According to ML-r2SCAN+rVV10, CaZn2As2 (10-11) [P-3m1] on top of KBr (100) [Fm-3m] (remark: this method failed a lab check) has a separation work of 0.4 J m-2.